Formula & Symmetry & System & Theory & Remark & Result \\
\hline
In6VGa & Pm-3 & - & ML-r²SCAN & - & estimated bandgap 0.00 eV \\
WB2 on a Si (111) substrate, with Ir segregation & - & - & ML-r²SCAN with HSE06 band edges & this method failed a lab check & n-type SBH 0.66 eV \\
P63/mmc Ru(10-11) on P-3m1 CaZn2P2(0001) & - & - & ML-r²SCAN+rVV10 with HSE06 band edges & this method failed a lab check & n-type SBH 0.53 eV \\
Ta2VN3 & C2/m & (311) facet & an ML model of the study of adsorption in HSE06 (starting from r²SCAN's structures) & - & H adsorption energy (HSE06) -0.64 eV \\
TiSnO3 & P-31c & (0001) facet & ML-r²SCAN & - & surface formation energy 0.03 J/m2 \\
Td-WTe2/single-layer BiOBr contact & - & - & ML-r²SCAN+rVV10 & - & unrelaxed work of adhesion 0.21 J/m2 \\
Ag3Sn on a ZnSe (110) substrate & - & - & ML-r²SCAN with HSE06 band edges & this method failed a lab check & n-type SBH 1.08 eV \\
Sr4AlInGeTe9 & Ama2 & - & ML-HSE & - & estimated bandgap 1.53 eV \\
amorphous Hf0.86Lu0.09Zr0.05O0.78N0.78 & - & - & ML-r²SCAN+rVV10 & a learned potential made the glass & ρ 9.86 g/cm^3 \\
Fr2TlYF6 & P212121 & - & ML-HSE & - & ion-clamped dielectric constant 2.46 \\
lead(II) sulfide & Fm-3m & Y(S) center & ML-r²SCAN+rVV10 with HSE06 band edges & further charges may be stable & ε(0/−) − Ev 0.70 eV \\
Mg (0001)/single-layer MoSSe (S side down) contact & - & - & ML-r²SCAN+rVV10 with HSE06 band edges & this method failed a lab check & n-type SBH 0.30 eV \\
Ac (100) contact on LaP (100) & - & - & ML-r²SCAN+rVV10 with HSE06 band edges & this method failed a lab check & n-type SBH -0.46 eV \\
Rb2BaOs2O7 & I4/mmm & (112) facet, from the bulk band edges & ML-HSE & - & ionization potential (IP) 4.85 eV \\
Tl6CoCu10Os3 & Pbcm & V(Cu) (q = 0) center, Cu-rich limit & ML-r²SCAN & - & E_form 0.19 eV \\
Ni3Sn & P63/mmc & (0001) surface & ML-r²SCAN & - & surface formation energy 1.51 J/m2 \\